Surrogate-model predictions

- monoclinic HfO2, complex of substitutional bromine on the oxygen sublattice and silicon at a hafnium site: ML-estimated HSE06 equilibrium binding energy at the host's own trapped hole's level 1.27 eV
- α-Al2O3, nearest-neighbour configuration of the W-on-Al substitution and the Ga-on-Al substitution: ML-predicted HSE06 (remark: shallow levels aren't counted) transition level below conduction band (0/-1) 1.63 eV
- bixbyite Sc2O3, complex of N at an O site and Y in place of one Sc atom: surrogate HSE06 charge-conserving binding energy for N_O(0) + Y_Sc(0) → N_O–Y_Sc(0) 0.04 eV
- diamond cubic Si (Fd-3m), interstitial Na beside a Mn_i interstitial: ML-HSE06 (remark: shallow levels aren't counted) transition level above valence band (+1/0) 1.06 eV
- wurtzite GaN, 1NN complex of the Y-on-Ga substitution with Zn at a site normally held by Ga: ML-predicted HSE06 pair binding energy at total charge 0 0.12 eV
- h-BN, nearest-neighbour configuration of substitutional Zr on the B site and one Re atom in place of a host B atom: ML-predicted HSE06 complex binding energy for total charge 0 1.63 eV
- monoclinic ZrO2, Zn substituting for Zr paired with Si at a site normally held by Zr at nearest-neighbour distance: surrogate HSE06 (remark: shallow levels aren't counted) +1/0 transition level relative to the CBM (downward) 4.5 eV
- 4H-SiC (P63mc), Ge on the C sublattice and a single P atom replacing C side by side: ML-estimated HSE06 binding energy in the neutral charge state -0.13 eV